Rough figures, taken from calculations and perturbed at random.

When C on Ga's site next to Mn on Ga's site in wurtzite GaN (P63mc) is treated with approximate HSE06, the binding energy E_b (neutral pair from neutral constituents, isolated defects minus complex) is about 2.1 eV.
Modelling the (N_O + Ta_Hf) complex in monoclinic hafnium(IV) oxide (P2₁/c, #14) with approximate HSE06, one finds that the binding energy E_b (neutral pair from neutral constituents, isolated defects minus complex) is about 3.79 eV.
Evaluating the binding energy E_b (neutral pair from neutral constituents, isolated defects minus complex) for the (N_O + Si_Al) complex in α-aluminum(III) oxide with approximate HSE06 gives about 5.5 eV.
The binding energy E_b (neutral pair from neutral constituents, isolated defects minus complex) for the (Nb_Mo + Se_S) complex in 2H-moly disulfide (P6₃/mmc, #194), according to approximate HSE06, is about -0.54 eV.
Estimated binding energy E_b (neutral pair from neutral constituents, isolated defects minus complex) for the (S_O + Ta_Hf) complex in monoclinic hafnium(IV) oxide (remark: a level of S_O–Ta_Hf may be missing) (approximate HSE06): 0.72 eV.
Checked the approximate HSE06 binding energy E_b (neutral pair from neutral constituents, isolated defects minus complex) for the (O_N + Hᵢ) complex in β-trisilicon tetranitride (P6₃/m, #176) (remark: the host may rearrange around O_N–H_i(0); the host may rearrange around O_N(0)) and got 4.12 eV.
